Rough figures, taken from calculations and perturbed at random.

The entry for the GaAs/In₀.₁₂₅Ga₀.₈₇₅As₀.₉₃₇₅P₀.₀₆₂₅ heterojunction on GaAs(110) records the approximate HSE06 + SOC conduction band offset (In₀.₁₂₅Ga₀.₈₇₅As₀.₉₃₇₅P₀.₀₆₂₅ relative to GaAs) as about -0.07 eV.
Approximate r2SCAN meta-GGA monovacancy formation energy for vacancy-assisted diffusion of substitutional Ta on Al sites in Al (Fm3̄m, fcc): about 0.8 eV.
Method: approximate r2SCAN+rVV10 with HSE06 band edges; property: conduction band offset (TlErS₂ relative to Ba₂PCl); structure: TlErS₂ (0001)/Ba₂PCl (0001) (remark: 4f levels left out); value: about 0.15 eV.
The approximate r2SCAN meta-GGA prediction for the diffusion activation energy Q of Ru migration by the vacancy mechanism in Cu (Fm-3m, fcc, on Cu's site, paired with a vacancy of Cu) is about 2.06 eV.
If approximate HSE06 hybrid DFT is used for Be on Ga's site next to Ga on Sb's site in zinc-blende GaSb (F-43m), the resulting metastable charge-state transition level (-1/-2) under the CBM is about 0.5 eV.
Based on approximate r2SCAN meta-GGA, the highest saddle-point energy for solute jumps for Ta migration by the vacancy mechanism in Mo (Im-3m, bcc, on Mo's site, paired with a vacancy of Mo) is estimated at 1.74 eV.
Going by approximate r2SCAN (VASP, relaxed), the electron barrier height shift for the Si₀.₅Ge₀.₅/amorphous Ni₀.₅₀(Si,Ge)0.50 interface (sample 1) with In in place of Si at site 2 of layer 2 (neighboring atoms: 2 Ge and 2 Si) should be 0.3 eV.
Entry for interstitial H diffusion in Si₂N₂O (Cmc2₁, orthorhombic, q = +1): approximate r2SCAN meta-GGA migration barrier height along [0 0 1] = 1.7 eV.
At the approximate HSE06 hybrid DFT level, the charge-state transition level (-1/-2) referenced to the VBM for N on O's site next to a vacancy of O in monoclinic ZrO2 (P21/c) (remark: at or just beyond a band edge in HSE06) is about 5.38 eV.
Estimated electron barrier height shift for substitutional Se on Ge site 3, coordinated by 1 Ti, 2 Ge and 1 Si, in atomic layer 1 of the Si₀.₅Ge₀.₅/amorphous Ti₀.₃₃(Si,Ge)0.67 interface (sample 2) (approximate r2SCAN (VASP, relaxed)): about -0.75 eV.
For reference, the approximate PBE0 charge-state transition level (+2/0) referenced to the VBM for Hf on Al's site next to Hf on Al's site in rhombohedral LaAlO3 (R-3c) (remark: the host may rearrange around Hf_Al–Hf_Al(0)) is about 5.61 eV.
We report the approximate r2SCAN+rVV10 with HSE06 band edges valence band offset (HfSSe relative to PtSeTe) for a bilayer with PtSeTe on top of HfSSe (remark: unreliable, as it has next to no gap; this method failed a lab check: barrier for holes) as about -0.97 eV.
What does approximate PBE0 give for the charge-state transition level (+5/+4) referenced to the VBM of a nearest-neighbor Al_La–N_O pair in hexagonal La₂O₃ (P3̄m1) (remark: Al_La–N_O(+5) may not be converged)? about 1.74 eV.
For the ΔE relative to the closest pair (lowest found, q = 0, d = 4.18 Å) for N on O's site next to Ta on Hf's site in HfO2 (Pca21), the approximate r2SCAN meta-GGA value is 0.5 eV.
Estimated dopant energy on the Si lattice site in the second Si₀.₅Ge₀.₅ atomic layer from the interface, relative to the primary interface site for Tl in place of Ge or Si at the interface of Si0.5Ge0.5 on Si(111) (1.95×10¹⁴ per cm²) (remark: the alloy is an ordered stand-in) (approximate r2SCAN meta-GGA): -0.05 eV.
